Wherever a method is named below, the value is a machine-learned estimate of what it would give, not a calculation or measurement. Some random noise has been added.

For the magnesium-on-Si substitution at an interface site in the Zr<sub>5</sub>Ge<sub>3</sub>/Si (001) stack (remark: an idealized interface), ML-predicted r2SCAN gives the dopant segregation energy (best interface site relative to the semiconductor interior, negative if the interface is preferred) as -4.43 eV.
For the segregation energy (final minus initial energy as the dopant leaves the semiconductor interior for the best interface site) of an interface between Zr<sub>3</sub>Cu<sub>4</sub>Si<sub>2</sub> and Si (110) containing aluminum substituting for Si (remark: an idealized interface), ML-predicted r2SCAN yields -1.01 eV.
The ML-predicted r2SCAN functional places the segregation energy per atom (most stable interface position minus a position inside the semiconductor) for an extra cobalt atom between lattice sites at the buried interface of CoSi (FeSi type)-covered SiGe (001) (remark: an idealized interface) at -2.3 eV.
If ML-predicted r2SCAN is used for beryllium occupying one Si site at the plane of contact between Nb (bcc) and Si (001) (remark: an idealized interface), the resulting interface segregation energy (referenced to the dopant inside the semiconductor, negative if the best interface site attracts it) is -2.05 eV.
The ML-predicted r2SCAN prediction for the best-site segregation energy (interface minus semiconductor interior) of the beryllium-on-Si substitution at the TiCu/Si (001) interface (remark: an idealized interface) is -2.5 eV.
The ML-predicted r2SCAN functional places the dopant segregation energy for Sc<sub>5</sub>Si<sub>3</sub> on Si (111) with antimony at a site normally held by Si at the interface (remark: an idealized interface) at -0.87 eV.
Here the interfacial segregation energy (energy at the preferred interface site, taking the semiconductor interior as zero) for an interface between Ir<sub>2</sub>Si (Co2Si type) and SiGe (001) containing an interstitial copper atom (remark: an idealized interface) is given by ML-predicted r2SCAN as -1.6 eV.
The ML-predicted r2SCAN solute segregation energy (energy with the dopant at its preferred interface site less that with it in the semiconductor) for zinc on a host lattice site at the interface between TaGe<sub>2</sub> (CrSi2 type) and Si (001) (remark: an idealized interface) is -2.1 eV.
If ML-predicted r2SCAN is used for an extra aluminum atom between lattice sites at the interface that Ge (001) forms with YGe (remark: an idealized interface), the resulting minimum segregation energy (interface minus semiconductor interior, at the most favourable site) is -2.29 eV.
